Estimates, from a fitted model

Columns: ML-estimated Vickers hardness [GPa]; ML-estimated formation enthalpy [eV/atom]; ML-estimated thermal conductivity [W/(m K)]; ML-estimated Debye temperature [kelvin]; ML-estimated linear thermal expansion coefficient [10⁻⁶/K]
ZnPr2SrO5 7.4, -3.15, 2.02, 395, 13.3
Ni0.16V0.84C 18.1, -0.41, 18.2, 772, 8.2
WF4 4.08, -2.44, 3.84, 255, 16.6
Fe0.47Ni0.53As 5.2, -0.27, 8.2, 357, 14.4
In0.98Pb0.02 0.282, -0.04, 53, 115, 30.5
Sn2O7 6.0, -1.03, 9.3, 410, 12.6
FeHoNiPd 3.43, -0.47, 22.0, 254, 12.8
CaSiN2Ga0.005Yb0.015O0.03 14.4, -1.50, 8.8, 682, 6.4
SrNdAgSi3 [Pnma, orthorhombic] 5.2, -0.59, 6.6, 351, 12.6
CrGaCo 5.4, -0.19, 12.1, 432, 12.0
Ti3C4 21.7, -0.68, 28.4, 841, 7.8
Ti0.83Mo0.17C 32.3, -0.85, 27.6, 876, 7.9
ErPtAs 4.99, -1.26, 5.6, 250, 10.5
Rb4C9Se9 1.26, -0.03, 1.50, 139, 31.4
Pt2B3 14.5, -0.07, 31.2, 347, 7.4
Cr0.52FeCo1.48Ge 6.3, -0.22, 13.5, 395, 11.9